Approximate values from a learned model for real and hypothetical materials (not first-principles results).

compound & space group & system & theory & result \\
\hline
Y$_3$AlS$_6$ & P2$_1$/m & - & ML-DFT (r2SCAN) & κ$_L$ (avg., isotopically pure, 300 K, r2SCAN-BTE) 3.01 W/m·K \\
GaYO2(O2) & Cm & at 300 K & ML-DFT (r2SCAN) & isotopically pure lattice thermal conductivity 9.5 W/m·K \\
RaHPO$_3$ & Cm & evaluated at temperature T = 300 K & ML-DFT (r2SCAN) & isotopically pure lattice thermal conductivity 1.85 W/m·K \\
Ga2SiO5 & P-1 & temperature: 300 & ML-DFT (r2SCAN) & κ$_L$ (avg., isotopically pure, 300 K, r2SCAN-BTE) 8.9 W/m·K \\
Sr3In4Fe6Te4S14 & P-1 & - & ML-DFT (r2SCAN) & κ$_L$ (avg., isotopically pure, 300 K, r2SCAN-BTE) 0.75 W/m·K \\
Ga$_6$CuAsS$_5$ & P31m & temperature: 300 & ML-r2SCAN+rVV10 & κ$_L$ (avg., isotopically pure, 300 K, r2SCAN-BTE) 12.0 W/m·K \\
Ga$_3$ZnLi$_3$Rb$_4$Cs$_6$P$_8$ & C2 & evaluated at temperature T = 300 K & ML-r2SCAN+rVV10 & isotopically pure lattice thermal conductivity 0.57 W/m·K \\
La4O4SeP2 & Amm2 & - & ML-DFT (r2SCAN) & κ$_L$ (avg., isotopically pure, 300 K, r2SCAN-BTE) 5.0 W/m·K \\
HfCaBi$_2$O$_6$ & R3 & evaluated at temperature T = 300 K & ML-DFT (r2SCAN) & isotopically pure lattice thermal conductivity 2.01 W/m·K \\
Tl$_4$ScPu$_2$YSe$_8$ & P2$_1$ & - & ML-DFT (r2SCAN) & κ$_L$ (avg., isotopically pure, 300 K, r2SCAN-BTE) 0.57 W/m·K \\
Pt$_2$Zn$_3$Sr$_3$O$_{10}$ & P2$_1$/c & - & ML-DFT (r2SCAN) & κ$_L$ (avg., isotopically pure, 300 K, r2SCAN-BTE) 2.97 W/m·K \\
K3BiS3 & P213 & at 300 K & ML-r2SCAN+rVV10 & isotopically pure lattice thermal conductivity 0.54 W/m·K \\
Cu$_6$Ti$_4$Se$_4$O$_{25}$ & C2/c & evaluated at temperature T = 300 K & ML-r2SCAN+U & isotopically pure lattice thermal conductivity 2.35 W/m·K \\
Sr$_8$Sm$_2$MgAl$_2$O$_{15}$ & Cm & temperature: 300 & ML-DFT (r2SCAN) & κ$_L$ (avg., isotopically pure, 300 K, r2SCAN-BTE) 1.49 W/m·K \\
Tc$_2$CdO$_8$ & P222 & evaluated at temperature T = 300 K & ML-DFT (r2SCAN) & isotopically pure lattice thermal conductivity 0.93 W/m·K \\
C7H9NOS & Cmc21 & at 300 K & ML-DFT (r2SCAN) & isotopically pure lattice thermal conductivity 1.61 W/m·K \\
BaCs$_2$GeCl$_6$ & Cm & evaluated at temperature T = 300 K & ML-DFT (r2SCAN) & isotopically pure lattice thermal conductivity 0.36 W/m·K \\
La2S2Te & I4/mmm & temperature: 300 & ML-DFT (r2SCAN) & κ$_L$ (avg., isotopically pure, 300 K, r2SCAN-BTE) 3.7 W/m·K \\
HgS$_5$ & P$\bar{4}$b2 & temperature: 300 & ML-r2SCAN+rVV10 & κ$_L$ (avg., isotopically pure, 300 K, r2SCAN-BTE) 0.60 W/m·K \\
Cr$_3$Si$_4$O$_{12}$ & C2 & evaluated at temperature T = 300 K & ML-r2SCAN+U & isotopically pure lattice thermal conductivity 7.5 W/m·K \\
BaTe2 & Pbca & temperature: 300 & ML-r2SCAN+rVV10 & κ$_L$ (avg., isotopically pure, 300 K, r2SCAN-BTE) 1.05 W/m·K \\
MgK$_2$GeS$_4$ & I$\bar{4}$ & evaluated at temperature T = 300 K & ML-DFT (r2SCAN) & isotopically pure lattice thermal conductivity 0.89 W/m·K \\
BiZn$_2$Mg$_4$NaSe$_8$ & P$\bar{1}$ & - & ML-DFT (r2SCAN) & κ$_L$ (avg., isotopically pure, 300 K, r2SCAN-BTE) 1.83 W/m·K \\
Ti$_2$Ba$_5$N$_6$ & P$\bar{1}$ & evaluated at temperature T = 300 K & ML-DFT (r2SCAN) & isotopically pure lattice thermal conductivity 1.21 W/m·K \\
Hg$_2$Ag$_6$CdO$_6$ & R$\bar{3}$ & evaluated at temperature T = 300 K & ML-DFT (r2SCAN) & isotopically pure lattice thermal conductivity 1.06 W/m·K \\
InCsSb$_4$ & Pbam & temperature: 300 & ML-r2SCAN+rVV10 & κ$_L$ (avg., isotopically pure, 300 K, r2SCAN-BTE) 1.23 W/m·K \\
SrLaAlO4 & I4mm & at 300 K & ML-DFT (r2SCAN) & isotopically pure lattice thermal conductivity 8.1 W/m·K \\
Ta$_2$MgBaO$_7$ & Immm & evaluated at temperature T = 300 K & ML-DFT (r2SCAN) & isotopically pure lattice thermal conductivity 4.4 W/m·K \\
TlPrV$_2$O$_8$ & Pnna & evaluated at temperature T = 300 K & ML-DFT (r2SCAN) & isotopically pure lattice thermal conductivity 1.96 W/m·K \\
Ti$_3$GaO$_6$ & P1 & evaluated at temperature T = 300 K & ML-r2SCAN+U & isotopically pure lattice thermal conductivity 4.0 W/m·K \\
ZnCa$_2$O$_3$ & Imm2 & - & ML-DFT (r2SCAN) & κ$_L$ (avg., isotopically pure, 300 K, r2SCAN-BTE) 12.3 W/m·K \\
Cs$_{16}$Te$_3$WO$_{20}$ & P2$_1$/c & - & ML-r2SCAN+rVV10 & κ$_L$ (avg., isotopically pure, 300 K, r2SCAN-BTE) 0.56 W/m·K \\